ML-RPBE gives the (112) surface of MgZn6Te2RuSe8 (space group P-1) a DFT (RPBE) adsorption energy for H* of -0.15 eV.
an ML model of the study of adsorption in HSE06+D4 (starting from r2SCAN+rVV10's structures) predicts that a MgCuK2Cl5(100) slab (space group Cmc21, orthorhombic) has an energy of adsorption of CO from the D4-corrected HSE06 hybrid functional of -0.53 eV.
ML-RPBE predicts that an Ag2Be5N4(100) slab (space group P4/ncc, tetragonal) has a DFT (RPBE) adsorption energy for N* of 1.37 eV.
an ML model of the study of adsorption in HSE06+D4 (starting from r2SCAN's structures) predicts that a ScAuTe3(10-10) slab (space group P63/mmc, hexagonal) has an energy of adsorption of OH from the D4-corrected HSE06 hybrid functional of -0.12 eV.
an ML model of the study of adsorption in HSE06 (starting from r2SCAN's structures) gives a HfP2(210) slab (space group Pnma, orthorhombic) an E_ads of COOH (HSE06) of -1.11 eV.
ML-r²SCAN predicts that the (201) surface of ZnTi3N4 (space group Cmmm) has an adsorption energy of CO calculated with the r²SCAN functional of -0.73 eV.
ML-r²SCAN gives a Fe18Si2Sn5Ge7(111) slab (space group Cmmm, orthorhombic) an E_ads(H) from r2SCAN of -0.72 eV.
ML-RPBE predicts that a Rh5Ga6AlY6La(10-10) slab (space group P-3m1, trigonal) has a DFT (RPBE) adsorption energy for O* of -2.26 eV.
ML-RPBE gives the (010) surface of Al4Ge2Pd7W3 (space group Immm) a DFT (RPBE) adsorption energy for N* of 0.37 eV.
an ML model of the study of adsorption in HSE06+D4 (starting from r2SCAN's structures) gives a ZnCoHfSc(331) slab (space group F-43m, cubic) an energy of adsorption of OH from the D4-corrected HSE06 hybrid functional of -2.51 eV.
ML-RPBE gives the (221) surface of Ta3Ti3B4Mo4 (space group Cmmm) a DFT (RPBE) adsorption energy for O* of -2.43 eV.
ML-r²SCAN gives a Fe12Mn2YSi3B6(001) slab (space group I4/mcm, tetragonal) an adsorption energy of HCOO calculated with the r²SCAN functional of -3.25 eV.